These calculated values have been blurred a little, so none is exact

Compound  Symmetry  Case  Functional  Remark  Result
β-Si3N4  P63/m  hydrogen atom at an interstitial site beside carbon on the silicon site  approximate HSE06  -  binding energy associated with C_Si(0) + H_i(+1) → C_Si–H_i(+1) 1.19 eV
wurtzite GaN  -  Cd on Ga's site next to a vacancy of N  approximate HSE06  -  binding energy (positive if they attract) (Cd_Ga(-1) + v_N(+1) → Cd_Ga–v_N(0)) 2.16 eV
InGaZnO4  P2/m  Sn in place of one Ga atom paired with the In vacancy, an ordered alloy  approximate HSE06  Sn_Ga–v_In(-1) can rearrange into a lower defect; Sn_Ga–v_In can rearrange into a lower defect  reaction energy gain for Sn_Ga(+1) + v_In(-2) → Sn_Ga–v_In(-1) 0.74 eV
hafnon (HfSiO4)  -  N on O's site next to interstitial H  approximate HSE06  -  binding energy (positive if they attract) (between neutral defects) 6.22 eV